Values estimated by a neural network for known or invented materials:

crystal, space group, method, remark, result
Ga8Co6HgTeAu6, "R3m, no. 160", ML-r2SCAN meta-GGA, -, formation energy per atom -0.1 eV/atom
RbCl (100) [Fm-3m] on top of YTaO4 (010) [P2/c], -, ML-r2SCAN+rVV10, this method failed a lab check, ideal work of separation 0.4 J/m^2
(100)-oriented Sb2OS2 surface, "C2/m, no. 12", ML-r2SCAN+rVV10, -, ionization potential 5.5 eV
FeSbO3, Pnma, ML-r2SCAN+U, -, formation energy per atom -1.5 eV/atom